{"formula": "CdBe4O5(11-20) surface", "sg": "P3m1, No. 156", "xc": "ML-DFT-r2SCAN", "valence band maximum below the vacuum level [eV]": 5.57}
{"formula": "MnTa2O6", "sg": "C2/c", "xc": "ML-DFT-r2SCAN", "high-frequency relative permittivity": 4.88}
{"formula": "melt-quenched amorphous SiO2-B2O3-CaO-Ta2O5 (molar ratio 79.5:10.8:6.8:2.8)", "xc": "ML-r2SCAN+rVV10", "remark": "a learned potential made the glass", "mass per unit volume [g/cm3]": 2.49}
{"formula": "melt-quenched amorphous Si0.6B0.4 (2.188 g/cc)", "xc": "ML-DFT-r2SCAN", "remark": "a learned potential made the glass", "total dielectric constant (electronic + ionic)": 18.9}
{"formula": "monolayer MoSi2N4 on RuAl(110)", "xc": "ML-r2SCAN+rVV10 with HSE06 band edges", "remark": "this method failed a lab check", "Schottky barrier height for electrons [eV]": 0.62}
{"formula": "Co4In2Ca3", "sg": "C2/m, No. 12", "xc": "ML-DFT-r2SCAN", "Drude plasma frequency [eV]": 2.54}
{"formula": "Sr2Li3Pa3Tl3Hg2S13", "sg": "P-1", "xc": "ML-DFT-r2SCAN", "formation energy from the elements [eV per atom]": -1.45}
{"formula": "Cd2Sr2KSb3", "sg": "Pnma, No. 62", "xc": "ML-DFT-HSE06", "predicted bandgap energy [eV]": 0.73}
{"formula": "In3CuSr2(010) surface", "sg": "P-1, No. 2", "xc": "ML-DFT-r2SCAN", "surface energy [J/m²]": 0.66}
{"formula": "cubic NaF(100) deposited on trigonal AlPO4(10-10), coincidence cell 2", "xc": "ML-r2SCAN+rVV10 with HSE06 band edges", "hole barrier from NaF into AlPO4 [eV]": 1.69}
{"formula": "Al16Gd8La8O47(102) surface", "sg": "Pm, No. 6", "xc": "ML-DFT-r2SCAN", "valence band maximum below the vacuum level [eV]": 3.42}
{"formula": "HfY2CaN4", "sg": "P2/m, No. 10", "xc": "ML-DFT-r2SCAN", "predicted bandgap energy [eV]": 0.49}
{"formula": "Ge3As2O9", "sg": "P63/m, No. 176", "xc": "ML-DFT-r2SCAN", "predicted bandgap energy [eV]": 4.24}
{"formula": "Nd2OSeF2", "sg": "P63/m", "case": "(11-20) surface", "xc": "ML-DFT-r2SCAN", "remark": "4f levels left out", "valence band maximum below the vacuum level [eV]": 4.96}
{"formula": "Bi2MgSnO6", "sg": "P21/c", "xc": "ML-DFT-HSE06", "static relative permittivity": 47.2}
{"formula": "Zn(0001) in contact with rock salt-type NaF(001)", "xc": "ML-r2SCAN+rVV10", "remark": "this method failed a lab check", "separation work [J/m²]": 0.31}